compound & method & remark & unrelaxed work of separation [J/m²] \\
\hline
amorphous ZrO2 covered by Zr3Nb & ML-r2SCAN meta-GGA & a learned potential made the glass & 4.14 \\
ZrMn on amorphous Al2O3 & ML-r2SCAN meta-GGA & a learned potential made the glass & 3.12 \\
amorphous HfO2 covered by crystalline W3AlN4, interfacial oxygen 7 nm⁻² & ML-r2SCAN meta-GGA & a learned potential made the glass & 4.52 \\
SnRu on amorphous ZrO2 & ML-r2SCAN meta-GGA & a learned potential made the glass & 0.33 \\
BiHf on amorphous HfO2 & ML-r2SCAN meta-GGA & a learned potential made the glass & 1.54 \\
amorphous ZrO2 covered by Mg3W & ML-r2SCAN meta-GGA & a learned potential made the glass & 2.07 \\
BeMg3 on amorphous HfO2 & ML-r2SCAN meta-GGA & a learned potential made the glass & 2.06 \\
amorphous SiO2 covered by ScGa & ML-r2SCAN meta-GGA & a learned potential made the glass & 2.20 \\
amorphous ZrO2 covered by Al3Pt, interfacial oxygen 7 nm⁻² & ML-r2SCAN meta-GGA & a learned potential made the glass & 3.39 \\
amorphous ZrO2 covered by largely disordered Nb3Lu & ML-r2SCAN meta-GGA & a learned potential made the glass & 4.34 \\
amorphous ZrO2 covered by Ru3Ga & ML-r2SCAN meta-GGA & a learned potential made the glass & 1.59 \\
amorphous HfO2 covered by crystalline Au3Ta, interfacial oxygen 4.5 nm⁻² & ML-r2SCAN meta-GGA & a learned potential made the glass & 3.37 \\
amorphous HfO2 covered by BiCd & ML-r2SCAN meta-GGA & a learned potential made the glass & 0.41 \\
Ag3W on amorphous HfSiO4 with 4.5 O/nm² between them & ML-r2SCAN meta-GGA & a learned potential made the glass & 1.60 \\
amorphous HfSiO4 covered by AuBe & ML-r2SCAN meta-GGA & a learned potential made the glass & 1.66 \\
amorphous Al2O3 covered by crystalline Nb3VN4 & ML-r2SCAN meta-GGA & a learned potential made the glass & 1.40 \\